Calculated results with some random noise added

## hcp Ti, Ta on the Ti site paired with a Ti vacancy
approximate r2SCAN results
energy barrier for diffusion (excluding formation) (in all three dimensions): 0.31 eV

## monoclinic HfO2 in P21/c, Al_Hf-Sn_Hf pair
approximate HSE06 results
remark: the host may rearrange around Al_Hf–Sn_Hf(+1); the host may rearrange around Al_Hf(+1)
binding energy evaluated at the host's own trapped hole's level: -0.06 eV

## wurtzite AlN, Be on Al's site next to Ca on Al's site
approximate HSE06 results
depth of the 0/-1 level below the CBM: 3.98 eV

## Al2O3 in C2/m, Y_Al + V_Al complex, q = -3, θ-phase
approximate r2SCAN results
migration energy (along [0 1 0]): 2.63 eV

## bulk 2H-WSe2, Nb on W's site next to a vacancy of Se
approximate HSE06 results
equilibrium binding energy at the conduction band's bottom: -0.11 eV

## diamond cubic Si in Fd-3m, nearest-neighbor pair of a F_i interstitial and selenium in place of one silicon atom
approximate HSE06 results
binding energy evaluated at the conduction band's bottom: 0.94 eV

## B4 ZnO, Ag atom occupying a Zn site next to substitutional Ga on the Zn sublattice
approximate HSE06 results
binding energy when E_F lies at the conduction band's bottom: 0.8 eV

## 4H-SiC in P63mc, S on C's site next to interstitial N
approximate HSE06 results
remark: N_i can rearrange into a lower defect
binding energy of the +1 complex: 1.49 eV

## β-Ga2O3 in C2/m, Ti_Ga substitution beside C at an O site
approximate HSE06 results
transition level above valence band (+1/-1): 2.97 eV

## zinc-blende SiGe in F-43m, 1NN complex of the Ge vacancy with a vacancy on the Si sublattice, an ordered alloy
approximate HSE06 results
remark: v_Ge–v_Si(0) can rearrange into a lower defect; v_Ge–v_Si can rearrange into a lower defect; v_Ge(0) can rearrange into a lower defect
binding energy (positive if they attract) (between neutral defects): 2.19 eV

## wurtzite GaN, S_N-V_N complex
approximate HSE06 results
E(+2/+1) − E_VBM: 2.54 eV

## bixbyite In2O3, nearest-neighbour pair of substitutional N on the O site and a single Sn atom replacing In
approximate HSE06 results
binding energy with the Fermi level at the conduction band's bottom: 0.27 eV